Properties predicted by machine learning for materials that may not exist (not first-principles results)

Formula	Symmetry	System	Method	Remark	Result
glassy Al0.72Ti0.12P0.1Ga0.06O1.66	-	-	ML-r2SCAN with HSE06's shift	a learned potential made the glass; this method failed a lab check	predicted optical band gap (Tauc) 4.37 eV
tetragonal AuCo2Nb2	#139	Nb/Co site exchange, charge: 0	ML-DFT (r2SCAN)	-	ΔE for site exchange of a nearby atom pair 1.65 eV